Machine-learning estimates, not calculations

With ML-r²SCAN+rVV10, we obtain for a film of Cu₂CdGeS₄(010) on ZnCl₂(100) a work of separation per unit area of 0.68 J/m2.

With ML-r²SCAN+rVV10, we obtain for a film of ZrH₂(101) on LaSn₃(100) a work of separation per unit area of 1.51 J/m2.

Calculations on a film of Ti₃AlN(100) on ZrTe₃(001) with ML-r²SCAN+rVV10 yield a work of separation per unit area of 1.54 J/m2.

With ML-r²SCAN+rVV10, we obtain for I-42d MgSiAs2(101) on F-43m ZnSe(110) a work of separation per unit area of 0.73 J/m2.

Calculations on a film of Ti₃AlC(110) on V(110) with ML-r²SCAN+rVV10 yield a work of separation per unit area of 4.55 J/m2.

With ML-r²SCAN+rVV10, we obtain for a film of CrB(111) on Cu₂HgGeS₄(110) (remark: this method failed a lab check: work of separation) a work of separation per unit area of 1.79 J/m2.

With ML-r²SCAN+rVV10, we obtain for Cmcm Pd3S(111) on Pm-3m YMg(110) a work of separation per unit area of 3.61 J/m2.

With ML-r²SCAN+rVV10, we obtain for I4/mmm ZrAl3(001) on P42/mnm Ti2N(111) a work of separation per unit area of 3.59 J/m2.

With ML-r²SCAN+rVV10, we obtain for a film of WN(101̄0) on Mo₂B(001) a work of separation per unit area of 3.56 J/m2.

With ML-r²SCAN+rVV10, we obtain for a film of Be(0001) on Hf₅Al₃N(101̄1) a work of separation per unit area of 2.92 J/m2.

With ML-r²SCAN+rVV10, we obtain for a film of VN(100) on Ag₂SeO₄(011) (remark: this method failed a lab check: work of separation) a work of separation per unit area of 1.03 J/m2.

Calculations on a film of Ca₄P₂O(001) on LiC(101) with ML-r²SCAN+rVV10 yield a work of separation per unit area of 0.65 J/m2.

With ML-r²SCAN+rVV10, we obtain for a film of Tb(0001) on NiSb(101̄1) a work of separation per unit area of 3.37 J/m2.

Calculations on a film of CaCrO₄(101) on Ca₃BiN(110) with ML-r²SCAN+rVV10 yield a work of separation per unit area of 1.57 J/m2.

With ML-r²SCAN+rVV10, we obtain for Pm-3m RuAl(110) on I-43m Pd16S7(110) a work of separation per unit area of 3.29 J/m2.

Calculations on a film of RbHoS₂(112̄0) on TmOI(001) with ML-r²SCAN+rVV10 yield a work of separation per unit area of 0.25 J/m2.

With ML-r²SCAN+rVV10, we obtain for a film of LaCuO₂(011̄2) on GaP(100) a work of separation per unit area of 1.15 J/m2.

Calculations on a film of LaMg₂(100) on Ta(110) with ML-r²SCAN+rVV10 yield a work of separation per unit area of 2.57 J/m2.

With ML-r²SCAN+rVV10, we obtain for a film of ZrH₂(101) on NdGa₂(101̄1) a work of separation per unit area of 1.9 J/m2.

Calculations on a film of LaZn₅(101̄0) on AgLaOS(001) with ML-r²SCAN+rVV10 (remark: this method failed a lab check: work of separation) yield a work of separation per unit area of 2.18 J/m2.

With ML-r²SCAN+rVV10, we obtain for a film of Nb₂GaC(0001) on LaRh(010) a work of separation per unit area of 2.79 J/m2.

With ML-r²SCAN+rVV10, we obtain for a film of ThN(111) on LaZn(100) a work of separation per unit area of 2.31 J/m2.

Calculations on CuZn(110)/MoC(101̄1) with ML-r²SCAN+rVV10 (remark: this method has passed no lab check, and failed one on pairs that react) yield an interface separation energy of 2.88 J/m2.

Calculations on a film of Hf₂S(0001) on PdCoO₂(0001) with ML-r²SCAN+rVV10 yield a work of separation per unit area of 6.19 J/m2.